Machine-learning estimates, not calculations

tetragonal Zr$_{3}$Te(110)/orthorhombic CoGe$_{2}$(201) interface / ML-r2SCAN+rVV10 / work of separation (WoS): 4.68 J/m²
hexagonal YSi$_{2}$(10-10)/cubic BaZrO$_{3}$(110) interface / ML-r2SCAN+rVV10 (remark: this method failed a lab check: work of separation) / work of separation (WoS): 1.08 J/m²
orthorhombic GaO$_{2}$H(100)/monoclinic Ga$_{4}$GeO$_{8}$(001) interface / ML-r2SCAN+rVV10 / work of separation (WoS): 0.95 J/m²
I4/mmm In(110) on Im-3m W(111) / ML-r2SCAN+rVV10 / work of separation (WoS): 3.06 J/m²
trigonal TiS$_{2}$(0001)/orthorhombic Ca$_{2}$Ge(001) interface / ML-r2SCAN+rVV10 / work of separation (WoS): 1.39 J/m²
hexagonal MoC(10-10)/cubic Au(111) interface / ML-r2SCAN+rVV10 / work of separation (WoS): 2.5 J/m²
R32 Ni3Se2(10-11) on Cmcm KCuO2(010) / ML-r2SCAN+rVV10 (remark: this method failed a lab check: work of separation) / work of separation (WoS): 0.24 J/m²
P63/mmc Ru(10-10) on I4/mmm Sr2TiO4(001) / ML-r2SCAN+rVV10 (remark: this method failed a lab check: work of separation) / work of separation (WoS): 1.34 J/m²
tetragonal Cu$_{2}$HgGeS$_{4}$(110)/tetragonal CuAlS$_{2}$(110) interface / ML-r2SCAN+rVV10 / work of separation (WoS): 1.08 J/m²
P6222 TaGe2(10-11) on Fm-3m Al(110) / ML-r2SCAN+rVV10 / work of separation (WoS): 2.23 J/m²
orthorhombic ScSi(111)/GaSe(0001) (P-6m2) interface / ML-r2SCAN+rVV10 (remark: this method failed a lab check: work of separation) / work of separation (WoS): 0.47 J/m²
cubic PaAs(100)/cubic MgO(100) interface / ML-r2SCAN+rVV10 (remark: this method failed a lab check: work of separation) / work of separation (WoS): 0.84 J/m²
Fm-3m PtIn2(111) on P6/mmm TaB2(10-11) / ML-r2SCAN+rVV10 / work of separation (WoS): 1.61 J/m²
cubic YAg(110)/monoclinic CuAl(11-2) interface / ML-r2SCAN+rVV10 / work of separation (WoS): 2.65 J/m²
tetragonal Ta$_{5}$Si$_{3}$(101)/tetragonal CdZnTe$_{2}$(100) [zincblende (110)] interface / ML-r2SCAN+rVV10 (remark: this method failed a lab check: work of separation) / work of separation (WoS): 1.68 J/m²
Immm V3B4(110) on Im-3m Nb(100) / ML-r2SCAN+rVV10 / work of separation (WoS): 4.62 J/m²